| compound | symmetry | system | method | remark | result |
|---|---|---|---|---|---|
| lead disulfide (PbS2) | P2, monoclinic | F on the S site, Δμ at the growth limit of lowest defect ΔHf | ML-r2SCAN with HSE06 band edges | further charges may be stable | defect formation enthalpy with the Fermi energy at midgap 0.5 eV |
| Ca5GeP2 | I-4m2, tetragonal | Co on the Ca site, Δμ at the growth limit of lowest defect ΔHf | ML-r2SCAN with HSE06 band edges | further charges may be stable | defect formation enthalpy with the Fermi energy at midgap 1.8 eV |
| ZnInAsSe | R3m | Hg on As's site | an ML model of the study of a defect (r2SCAN+rVV10, against HSE06's band edges) | further charges may be stable | mid-gap defect formation energy in the most favourable chemical-potential limit 1.6 eV |
| La12Sn5Bi2As2S34 | Pna21 | Sn vacancy, in the growth that favours it most | ML-r2SCAN with HSE06 band edges | further charges may be stable | defect formation enthalpy with the Fermi energy at midgap 1.1 eV |
| Fr3Rb2AtO6 | C2/m, monoclinic | At vacancy, Δμ at the growth limit of lowest defect ΔHf | ML-r2SCAN with HSE06 band edges | further charges may be stable | defect formation enthalpy with the Fermi energy at midgap 4.2 eV |
| Ga4GeO8 | C2/m, monoclinic | vanadium on the Ge site, Δμ at the growth limit of lowest defect ΔHf | ML-r2SCAN with HSE06 band edges | further charges may be stable | defect formation enthalpy with the Fermi energy at midgap 0.1 eV |
| Ba2BiSbO6 | R-3 | As on O's site, in the growth that favours it most | ML-r2SCAN with HSE06 band edges | further charges may be stable | defect formation enthalpy with the Fermi energy at midgap 4.7 eV |
| Ti3SnO8 | P2, monoclinic | Na interstitial defect | an ML model of the study of a defect (r2SCAN, against HSE06's band edges, with one trapped carrier's self-interaction removed) | further charges may be stable | mid-gap defect formation energy in the most favourable chemical-potential limit 1.2 eV |
| BeSiN2 | Pna21 | Mg on Be's site, in the growth that favours it most | ML-r2SCAN with HSE06 band edges | further charges may be stable | defect formation enthalpy with the Fermi energy at midgap 1.2 eV |
| calcium magnesium nitride (CaMg2N2) | P-3m1, trigonal | Zr on the Ca site, Δμ at the growth limit of lowest defect ΔHf | ML-r2SCAN with HSE06 band edges | further charges may be stable | defect formation enthalpy with the Fermi energy at midgap 0.8 eV |
| Pb2AcPaS6 | R3, rhombohedral | Pb vacancy, Δμ at the growth limit of lowest defect ΔHf | ML-r2SCAN+rVV10 with HSE06 band edges | further charges may be stable | defect formation enthalpy with the Fermi energy at midgap 0.5 eV |
| ordered Cd0.25Zn0.75Te | P-4m2, tetragonal | Te vacancy, Δμ at the growth limit of lowest defect ΔHf | ML-r2SCAN+rVV10 with HSE06 band edges | further charges may be stable | defect formation enthalpy with the Fermi energy at midgap 1.7 eV |